Machine-learning estimates, not calculations

Compound & Theory & Remark & Work of separation [J/m²] \\
\hline
hcp Tl (0001) on top of orthorhombic Pb3O4 (110) & estimated r2SCAN+rVV10 & this method failed a lab check: work of separation & 0.65 \\